Machine-learning estimates, not calculations

* P6/mmm HfB2(0001) on I4/mmm KrF2(112): ML-predicted r2SCAN+rVV10 (remark: this method failed a lab check: work of separation) work of separation 8.05 J/m²
* LaZn(100) covered by Ti2AlN(0001): ML-predicted r2SCAN+rVV10 work of separation 3.47 J/m²
* ZrB2(10-11) covered by TaNi2(110): ML-predicted r2SCAN+rVV10 work of separation 4.25 J/m²
* Ag(100) covered by YbPd(110): ML-predicted r2SCAN+rVV10 work of separation 2.29 J/m²
* V(100) covered by Zr3O(0001): ML-predicted r2SCAN+rVV10 work of separation 4 J/m²
* Cu2HgSiSe4(110) covered by BaCO3(001): ML-predicted r2SCAN+rVV10 work of separation 0.36 J/m²
* Sr2Sn(100) covered by Ta3AlC2(0001): ML-predicted r2SCAN+rVV10 (remark: this method failed a lab check: work of separation) work of separation 1.73 J/m²
* Cd(0001)/NbN(110): ML-predicted r2SCAN+rVV10 (remark: this method has passed no lab check, and failed one on pairs that react) work of separation 1.86 J/m²